Estimated by a model fitted to DFT

GeO<sub>2</sub> (germanium dioxide) [#152], interstitial selenium (Se<sub>i</sub>) diffusion, α-quartz, 1+ charge state; surrogate HSE06; migration barrier 0.86 eV